Surrogate-model predictions

## wurtzite AlN (P63mc), La on Al's site next to Ti on Al's site
estimated HSE06 results
energy gain upon La_Al(0) + Ti_Al(0) → La_Al–Ti_Al(0): 0.2 eV

## quartz (SiO2) (P3221), Cd substituting for Si and the B-on-Si substitution side by side
ML-HSE06 results
binding energy (positive if they attract) (B_Si(0) + Cd_Si(+1) → B_Si–Cd_Si(+1)): 1.41 eV

## monoclinic HfO2 (P21/c), interstitial Mn next to interstitial N
ML-estimated HSE06 results
remark: shallow levels aren't counted
location of ε(+1/0) above the valence band edge: 2.93 eV

## 3C-SiC, nearest-neighbour pair of substitutional Zn on the C site and C on the Si sublattice
surrogate HSE06 results
binding energy (attraction positive) for C_Si(0) + Zn_C(+1) → C_Si–Zn_C(+1): 2.23 eV

## wurtzite GaN, nearest-neighbor pair of an Y_Ga substitution and Si at a N site
ML-HSE06 results
binding energy (positive if they attract) (Si_N(+3) + Y_Ga(0) + h⁺ → Si_N–Y_Ga(+4)): 1.11 eV

## diamond cubic Si (Fd-3m), nearest-neighbour configuration of one Au atom in place of a host Si atom and a single Co interstitial
ML-HSE06 results
binding energy evaluated at the conduction band's bottom: 1.36 eV

## zinc-blende InP, Te-on-P substitution in the first coordination shell of the Si-on-In substitution
ML-predicted HSE06 results
binding energy (positive if they attract) (Si_In(+1) + Te_P(+1) → Si_In–Te_P(+2)): -0.44 eV

## sapphire (Al2O3), extra Na atom between lattice sites and a vacancy left by a missing O atom on neighbouring sites
ML-estimated HSE06 results
remark: shallow levels aren't counted
-1/-3 level, VBM-referenced: 8.02 eV

## YF3, S_F-V_F pair in the +2 charge state, orthorhombic
ML-estimated HSE06 results
migration barrier: 1.16 eV

## HfZrO4 (Pc), interstitial Cu diffusion, ordered ferroelectric, charge -1
ML-r2SCAN results
migration energy: 1.21 eV

## β-Ga2O3, Al_Ga-La_Ga pair
ML-HSE06 results
energy lowering upon pairing, Al_Ga(0) + La_Ga(0) → Al_Ga–La_Ga(0): 0.06 eV

## Ge-I, complex of Sn substituting for Ge and interstitial Fe
estimated HSE06 results
complex binding energy, Sn_Ge(0) + Fe_i(+1) → Sn_Ge–Fe_i(+1): 0.04 eV

## β-Si3N4 (P63/m), Si vacancy beside Sc replacing a Si atom
ML-predicted HSE06 results
binding energy (attraction positive) for Sc_Si(-1) + v_Si(-3) → Sc_Si–v_Si(-4): -0.81 eV

## monoclinic ZrO2, nearest-neighbour pair of Fe on the Zr sublattice and the S_O substitutional defect
ML-predicted HSE06 results
remark: shallow levels aren't counted
transition level for +3/+1 relative to the VBM: 1.7 eV

## zinc-blende GaP, substitutional Re on the Ga site immediately neighbouring an extra O atom between lattice sites
ML-predicted HSE06 results
association energy for Re_Ga(+2) + O_i(0) → Re_Ga–O_i(+2): 0.25 eV

## crystalline InGaZnO4, with Ga and Zn ordered in rows, nearest-neighbour pair of N at an interstitial site and one Nb atom in place of a host Zn atom
ML-predicted HSE06 results
remark: shallow levels aren't counted
distance of the +4/+3 level below the conduction band: 2.36 eV

## ZnTe (F-43m), Sr_Zn–V_Zn pair with charge -2, zinc-blende
ML-predicted r2SCAN results
energy barrier for diffusion (excluding formation): 1.67 eV

## c-In2O3, one Mn atom in place of a host In atom in the first coordination shell of the K_i defect
ML-estimated HSE06 results
remark: shallow levels aren't counted
+2/+1 level, VBM-referenced: 1.04 eV

## rhombohedral perovskite LaAlO3, Ca on the La site beside a B atom occupying a La site
estimated HSE06 results
charge-conserving binding energy for B_La(+3) + Ca_La(0) → B_La–Ca_La(+3): 0.57 eV

## rutile SnO2, Ca_Sn-N_i pair
ML-HSE06 results
energy lowering upon pairing, Ca_Sn(-2) + N_i(+1) → Ca_Sn–N_i(-1): 1.64 eV

## ZrSiO4 (I41/amd), Ca on Zr's site next to interstitial Fe
ML-HSE06 results
energy lowering upon pairing, Ca_Zr(-2) + Fe_i(+2) → Ca_Zr–Fe_i(0): 2.19 eV

## wurtzite BeO, F_O-Mo_Be complex
ML-predicted HSE06 results
remark: shallow levels aren't counted
ε(-3/-4) referenced to the valence band edge: 9.51 eV

## bulk hexagonal BN, nearest-neighbour pair of Al on the B sublattice and a single Li atom replacing B
estimated HSE06 results
neutral binding energy: 1.2 eV

## bulk 2H-MoS2, nearest-neighbour configuration of the Ge-on-Mo substitution and O at an interstitial site
ML-estimated HSE06 results
remark: shallow levels aren't counted
thermodynamic charge transition level (-1/-2) from the valence band: 0.88 eV

## HfSiO4 (I41/amd), Na replacing a Hf atom paired with Si replacing an O atom
surrogate HSE06 results
binding energy (positive if they attract) (Na_Hf(-3) + Si_O(0) → Na_Hf–Si_O(-3)): 0.65 eV